Machine-learning estimates, not calculations

ML-r²SCAN+rVV10 gives PtSn2(111) (Fm-3m) deposited on BaO(100) (Fm-3m) (remark: this method failed a lab check: work of separation) a W_sep of 0.79 J/m2.
ML-r²SCAN+rVV10 gives W2B(211) (I4/mcm) deposited on V3B4(001) (Immm) a W_sep of 5.3 J/m2.
ML-r²SCAN+rVV10 gives P-62m Pd2Ge(10-10) on P4/mmm TaRu(101) a W_sep of 3.86 J/m2.
ML-r²SCAN+rVV10 gives Rb2Se(110) (Fm-3m) deposited on Bi2O2Se(103) (I4/mmm) a W_sep of 0.55 J/m2.
ML-r²SCAN+rVV10 predicts that Pb(001) on NiSi(210) (MnP structure) (remark: this method has passed no lab check, and failed one on pairs that react) has a W_sep of 1.56 J/m2.
ML-r²SCAN+rVV10 gives ThN(100) (Fm-3m) deposited on Re(10-11) (P63/mmc) a W_sep of 2.98 J/m2.
ML-r²SCAN+rVV10 predicts that PaN(100) (Fm-3m) deposited on PdCoO2(01-15) (R-3m) has a W_sep of 4.1 J/m2.
ML-r²SCAN+rVV10 predicts that HfIr3(100) (Pm-3m) deposited on Hf3Te2(001) (I4/mmm) has a W_sep of 1.79 J/m2.